Predictions of a model fitted to DFT for known or invented materials.

Compound, Functional, Remark, Formation energy [eV/atom]
amorphous La40Si39Y21 oxide, ML-r2SCAN, a learned potential made the glass, -3.47
glassy Ge₂₄Si₁₁As₁₈Se₃₉S₈ (at.%), ML-r2SCAN+D3, a learned potential made the glass, -0.17
glassy (SiO₂)₀.₈₆₄(Ta₂O₅)₀.₁₃₆, ML-r2SCAN, a learned potential made the glass, -2.93
amorphous Si34Sb5S38Te23, ML-r2SCAN+D3, a learned potential made the glass, -0.34
glassy (SiO₂)₀.₆(Al₂O₃)₀.₂₅(MgO)₀.₁₅, ML-r2SCAN, a learned potential made the glass, -2.99
glassy Ge₃As₁₈Te₇₉ (at.%), ML-r2SCAN+D3, a learned potential made the glass, 0.12
glassy Si₀.₈Sc₀.₂O₁.₅₇₇N₀.₂₁₅, ML-r2SCAN, a learned potential made the glass, -2.78
glassy Ge₅As₂₄Te₁₂Se₅₉ (at.%), ML-r2SCAN+D3, a learned potential made the glass, -0.02
glassy Si₀.₆₄Y₀.₂₅La₀.₁₁O₁.₂₇₉N₀.₃₆₁, ML-r2SCAN, a learned potential made the glass, -2.79
amorphous Si88Al9Y3 oxide, ML-r2SCAN, a learned potential made the glass, -2.95
glassy Si₁₅As₇₅Sb₁₀ (at.%), ML-r2SCAN+D3, a learned potential made the glass, -0.03
glassy As₂₆Te₇₄ (at.%), ML-r2SCAN+D3, a learned potential made the glass, 0.12
glassy Ge₃₁Sb₅Se₃₁S₃₃ (at.%), ML-r2SCAN+D3, a learned potential made the glass, -0.21
glassy (Y₂O₃)₀.₃₇(SiO₂)₀.₆₃, ML-r2SCAN, a learned potential made the glass, -3.41
glassy (La₂O₃)₀.₃₆₄(Sc₂O₃)₀.₂₈₉(SiO₂)₀.₃₄₇, ML-r2SCAN, a learned potential made the glass, -3.47
amorphous Ta47Si28Y25 oxide, ML-r2SCAN, a learned potential made the glass, -3.15
glassy Si₀.₆Sr₀.₄O₁.₀₈₆N₀.₃₄₃, ML-r2SCAN, a learned potential made the glass, -2.63
glassy La₀.₅₉Si₀.₃₃Al₀.₀₈O₁.₄₇₃N₀.₁₂₈, ML-r2SCAN, a learned potential made the glass, -3.29
amorphous Sb51Al33Y10Ti6 oxynitride with 28% N, ML-r2SCAN, a learned potential made the glass, -1.92
amorphous Sb12As18S70, ML-r2SCAN+D3, a learned potential made the glass, -0.05
amorphous Si20Ga29Ge5Se46, ML-r2SCAN+D3, a learned potential made the glass, -0.37
amorphous As24Ge8Se68, ML-r2SCAN+D3, a learned potential made the glass, -0.05
glassy As₈Te₉₂ (at.%), ML-r2SCAN+D3, a learned potential made the glass, 0.12
glassy Ge₂₉Si₂₅Te₃₆S₁₀ (at.%), ML-r2SCAN+D3, a learned potential made the glass, 0.02
glassy (SrO)₀.₇₉₈(Sc₂O₃)₀.₀₇₉(La₂O₃)₀.₀₄₅(SiO₂)₀.₀₇₉, ML-r2SCAN, a learned potential made the glass, -3.04
glassy Ga₁₁Ge₃₁Se₅₈ (at.%), ML-r2SCAN+D3, a learned potential made the glass, -0.28
glassy Ge₁₇Si₆₂S₂₁ (at.%), ML-r2SCAN+D3, a learned potential made the glass, -0.29
glassy Si₁₈As₂Te₈₀ (at.%), ML-r2SCAN+D3, a learned potential made the glass, 0.07
glassy Si₀.₅₅Al₀.₃₈Y₀.₀₇O₀.₉₆₃N₀.₅₄₂, ML-r2SCAN, a learned potential made the glass, -2.31
glassy Ge₂₈Sb₁₈Te₅₄ (at.%), ML-r2SCAN+D3, a learned potential made the glass, 0.03
glassy Ga₇As₁₇Sb₁₇S₅₉ (at.%), ML-r2SCAN+D3, a learned potential made the glass, -0.22
glassy (La₂O₃)₀.₃₇₇(Al₂O₃)₀.₃₇₇(SiO₂)₀.₂₄₆, ML-r2SCAN, a learned potential made the glass, -3.38